Estimated by a model fitted to DFT

Compound	Functional	Remark	Work of interfacial separation [J/m²]
Ta<sub>2</sub>N(10-10)/Ca<sub>2</sub>Sn(100)	ML-r2SCAN+rVV10	this method failed a lab check: work of separation	2